# Surrogate-model predictions for materials that may not exist

Within ML-r2SCAN+rVV10, orthorhombic ThHTeF (space group Ima2, No. 46) (300 K) is found to have an isochoric heat capacity of 1.71 MJ/(m³ K).